Estimated by a model fitted to DFT

Fm-3m Co(111) on Fm-3m PaN(111) by ML-r2SCAN+rVV10 => work of separation 5.14 J/m^2
ZrSi(001) [Cmcm]/Nb3B4(001) [Immm] stack by ML-r2SCAN+rVV10 => work of separation 3.36 J/m^2
ZnF2(100) [P42/mnm]/Zr2N2S(0001) [P63/mmc] stack by ML-r2SCAN+rVV10 => work of separation 1.25 J/m^2
HfGe2(001) [Cmcm]/Ti2O(10-10) [P-3m1] stack by ML-r2SCAN+rVV10 => work of separation 3.78 J/m^2
P63/mmc Cd(0001) on R3m Sb2TeSe2(0001) by ML-r2SCAN+rVV10 (remark: this method failed a lab check: work of separation) => work of separation 0.44 J/m^2
Zr(0001) in contact with C54-structured TiSi2(010) by ML-r2SCAN+rVV10 (remark: this method has passed no lab check, and failed one on pairs that react) => work of separation 3.74 J/m^2
Cr(100) [Im-3m]/Pt(111) [Fm-3m] stack by ML-r2SCAN+rVV10 => work of separation 5.07 J/m^2
Ta2B(101) [I4/mcm]/NaInS2(10-14) [R-3m] stack by ML-r2SCAN+rVV10 (remark: this method failed a lab check: work of separation) => work of separation 2.26 J/m^2